Estimates, from a fitted model

For each compound: ML-estimated volume per atom V₀ [Å³ per atom]; ML-estimated heat of formation [eV/atom]; ML-estimated bulk modulus [GPa]; ML-estimated shear modulus [GPa]
Yb3Si2In3Au = 22 -0.64 73 35.2
MgFe2As2 = 15.7 -0.36 72 32.7
Se4Ge20Au3 = 21 -0.07 62 26.7
Sr5Mn9 = 24 0.08 40.1 21.3
PCrB (No. 129) = 10.2 -0.51 185 147
BH6BrO4 = 10.0 -1.31 22.6 13.8
CsCO0.15S0.85N = 26 -0.57 13.1 4.95
Ba0.77Eu0.23TiO3 = 12.7 -3.47 135 81
Rb5SiP3 = 33 -0.56 19.7 8.3
H9PC5Cl3N = 12.5 -0.24 8.9 4.28
LiYEuH2O2 (I4/mmm) = 12.4 -2.15 71 47.4
TbH5Pt6O8 = 11.2 -0.95 120 35.5
KRbSn4Se3S6 = 28 -0.74 20.8 11.5
Na6ErH6SO8N = 11.9 -1.64 36.3 18.8
SmSbS4 = 24 -1.09 47.0 21.5
K4Al3Si3IO12 = 17.9 -2.97 55 25.9
K3YGe2O7 (No. 193) = 16.4 -2.46 67 31.7
CsGd2Ag3O5 = 18.3 -2.01 81 26.5
ScInBr6 (No. 2) = 30 -1.52 14.6 9.0
SiP2O6F2 = 12.4 -2.72 35.3 33.1
HfCoAs = 14.9 -0.85 176 94
Dy0.01Gd0.99As = 25 -1.63 80 52
Nb4Si3 = 15.6 -0.68 196 118
ZrSe = 19.9 -1.45 118 66
Cs3GaSb2 = 44 -0.55 13.5 6.5
CeNi10B2 = 11.1 -0.30 192 80
Na2CeP2 = 24 -1.01 43.3 26.7
Dy2Au5F21 = 15.3 -1.98 24.3 12.1
H24N13Na5Nb2 = 10.1 -0.38 22.4 14.3
SmZn2Sb2 = 25 -0.58 58 26.1
Nb3CS3 = 16.2 -1.10 127 71
RbH2C4N11O2 = 12.2 0.11 15.9 8.0